NbRuRhSn (I4̄m2); ML-r²SCAN; lowest plasmon: 16.7 eV
Sc₆GaN (R3̄); ML-r²SCAN; resistivity times mean free path along best axis: 30.1 ×10⁻¹⁶ Ω m²